A machine-learned model estimated all of the following values to approximate the stated functional; they are not calculations or measurements. Some random noise has been added.

The work of separation (relaxed separated slabs minus the joined interface, per unit area, with the impurity on its preferred side) that estimated r²SCAN assigns to W(110) on Co-terminated CoSi(111) with B at 2/3 monolayer coverage where the two meet (remark: not checked against measurements) is 3.8 J/m2.
With exchange and correlation described by estimated HSE, the defect-defect binding energy for Ga substituting for W with an added F atom on top of the layer as its nearest neighbour in WS2 monolayer (remark: all defects neutral) is 1.86 eV.
Estimated HSE binding energy E$_b$ (isolated defects minus complex) for neutral defects for C substituting for O paired with the Li interstitial in rutile SnO$_2$: 1.17 eV.
The estimated r²SCAN value of the segregation energy per dopant atom for substitutional Bi on the Si site at the interface between HfGe (FeB type) and Si(110) (remark: an idealized interface) is -1.25 eV.
Our estimated HSE estimate of the complex binding energy (neutral pair from neutral constituents, isolated defects minus complex) for a sulfur–iron defect pair (S_O–Fe_i) in anatase titania (I4_1/amd) is 0.23 eV.
Based on estimated r²SCAN, the separation energy per unit area (after relaxation, impurity kept on the side that minimizes the energy) for the Ag(001)/MgF2(110) junction incorporating Cl at a coverage of 1/2 ML (remark: not checked against measurements) is estimated at about 0.06 J/m2.
At the estimated r²SCAN level, the work of separation after relaxation for an overlayer of V(110) on LiTaO3(10-10) with Mn at an areal density of 13.5 nm^-2 at the buried interface (remark: not checked against measurements) is 1.57 J/m2.
Method: estimated r2SCAN+rVV10; property: relaxed work of separation (cost per unit area of detaching the film, with the impurity on the more favourable face); structure: TiN(110) covered first with 2.3 atoms of Si per square nanometre and then with Nb(110) (remark: this method has passed no lab check, and failed one on pairs that react); value: 3.8 J/m2.
The segregation energy (final minus initial energy as the dopant leaves the semiconductor interior for the best interface site) for Al on the Si sublattice at the Sb/Si(111) interface (remark: an idealized interface), according to estimated r²SCAN, is -1.03 eV.
The estimated r²SCAN prediction for the best-site segregation energy of F at an interstitial site sitting between the Nb film and the Si(100) surface (remark: an idealized interface) is -1.4 eV.
In the estimated HSE description of a vacancy decorated with three C on adjacent substitutional sites in silicon with Al at an interstitial site attached, the incremental binding energy (separate cluster and interstitial minus the combined complex, all neutral) is 6.4 eV.
Q: What is the estimated HSE binding energy (positive if they attract) (between neutral defects) for the H$_\text{As}$–Ni$_\text{Al}$ pair in AlAs? A: about 1.3 eV.
The estimated r2SCAN+rVV10 work of adhesion (energy per area to part the interface into relaxed surfaces, leaving the impurity where the energy is lower) for the interface between TiN(001) and C49-structured TiSi2(111) containing O impurities at 8.7e14 cm⁻² (remark: this method has passed no lab check, and failed one on pairs that react) is about 0.4 J/m2.
According to estimated HSE, the complex binding energy for neutral defects (isolated defects minus complex) for Zr on Si's site next to interstitial Ag in diamond cubic Si (Fd-3m) equals 2.4 eV.
Density functional theory with estimated r²SCAN puts the interface segregation energy (lowest-energy interface site minus semiconductor bulk site) for an extra C atom between lattice sites at the interface of Si(100) with an overlayer of amorphous ErLaO3 (remark: an idealized interface; a learned potential made the glass) at -2.76 eV.
System: the In_Si substitutional defect at the Si(100) face beneath a layer of WNi4 (remark: an idealized interface); functional: estimated r²SCAN; dopant segregation energy (positive if the dopant prefers the semiconductor interior to every interface site): about -1.4 eV.
If estimated r2SCAN+rVV10 is used for Cu(111) deposited over 10.4 atoms of F per square nanometre on Sc-terminated ScB2(0001) (remark: this method has passed no lab check, and failed one on pairs that react), the resulting work of separation is 0.60 J/m2.
